Within ML-r²SCAN+rVV10, C$_{15}$H$_{12}$N$_2$O$_3$ in P1 is found to have a predicted change in the smallest direct energy gap per unit volumetric strain of 0.89 eV. Within ML-r²SCAN+U, CrO(PO$_4$) in P4$_2$/mbc is found to have a phonon free energy F$_{ph}$(1000 K) of -144 meV/atom. CuAuZn$_6$ in P$\bar{1}$ was studied in ML-r2SCAN meta-GGA, where its imaginary dielectric function ε$_2$ (interband only) at 2 eV equals 25.5. Within ML-r²SCAN, of the electrons alone, at long wavelengths, TlNbO$_2$F$_2$ in Pc is found to have an optical index n of 2.02.